Surrogate-model predictions

3C-SiC (F-43m), B on Si's site next to Sc on C's site by ML-predicted hybrid DFT (HSE06) (remark: shallow levels aren't counted) -> transition level above valence band (+2/+1) 0.19 eV
magnesia (MgO) (Fm-3m), N interstitial paired with Mg-site Li (N_i–Li_Mg) by ML-estimated hybrid DFT (HSE06) (remark: shallow levels aren't counted) -> transition level below conduction band (-1/-2) 2.75 eV
rhombohedral LAO (R-3c), F interstitial paired with O-site C (F_i–C_O) by ML-hybrid DFT (HSE06) -> binding energy (positive if they attract) (C_O(0) + F_i(-1) → C_O–F_i(-1)) 1.09 eV
hafnon (hafnium orthosilicate), Si-site W paired with Hf on the O site (WSi–HfO) by estimated hybrid DFT (HSE06) -> binding energy (positive if they attract) (between neutral defects) 2.37 eV
wurtzite GaN (P63mc), interstitial Fe next to interstitial H by surrogate hybrid DFT (HSE06) -> binding energy (positive if they attract) (Fe_i(+1) + H_i(+1) → Fe_i–H_i(+2)) -0.12 eV
monoclinic zirconium dioxide, Zr-site Re paired with Zr-site Cu (ReZr–CuZr) by estimated hybrid DFT (HSE06) (remark: shallow levels aren't counted) -> transition level above valence band (-1/-2) 3.38 eV
monoclinic gallium(III) oxide, Ga-site W paired with Ga-site Sr (WGa–SrGa) by estimated hybrid DFT (HSE06) (remark: shallow levels aren't counted) -> transition level above valence band (+1/0) 2.77 eV
alpha-aluminum oxide, O-site S paired with Al-site Li (SO–LiAl) by ML-hybrid DFT (HSE06) -> binding energy (positive if they attract) (Li_Al(-2) + S_O(0) → Li_Al–S_O(-2)) 0.38 eV
zinc-blende boron nitride, V_B-mediated Ca_B diffusion, 4- charge state by estimated DFT (r2SCAN) -> migration barrier 3.5 eV
zinc-blende gallium antimonide, Mn_i diffusion, 3+ charge state by ML-hybrid DFT (HSE06) -> migration barrier 0.88 eV
ceria (CeO2) (Fm-3m), K on Ce's site next to K on Ce's site by surrogate hybrid DFT (HSE06) (remark: shallow levels aren't counted) -> transition level above valence band (0/-1) 0.85 eV
wurtzite zinc(II) oxide (P63mc), Li interstitial paired with O-site As (Li_i–As_O) by ML-estimated hybrid DFT (HSE06) -> binding energy (positive if they attract) (As_O(+1) + Li_i(+1) → As_O–Li_i(+2)) -0.08 eV